GaVCs2Se2Te3 in Pm by ML-r2SCAN+rVV10 → compression modulus 14.9 GPa
Cu2Ge3PbO6 in Pmmn by ML-r2SCAN+rVV10 → shear modulus μ 21.0 GPa
TiTe2/single-layer MoSSe (Se side down) junction by ML-r2SCAN+rVV10 with HSE06 band edges (remark: this method failed a lab check) → electron injection barrier 1.32 eV
Sc6As2S in C2/m by ML-DFT-HSE06 → predicted energy gap 0.00 eV
Al in Pm-3n, dilute limit of Ir doping by ML-DFT-r2SCAN → solution energy relative to the elemental solute -2.42 eV
amorphous Ga4Se65Te31 by ML-r2SCAN+rVV10 (remark: a learned potential made the glass) → ΔE_form 0.04 eV per atom
CuPd(110)/Mg2SiO4(100) by ML-r2SCAN+rVV10 with HSE06 band edges → electron injection barrier 3.84 eV
ScCu contact on In2AsP(001) by ML-DFT-r2SCAN → interfacial energy -1.19 J m-2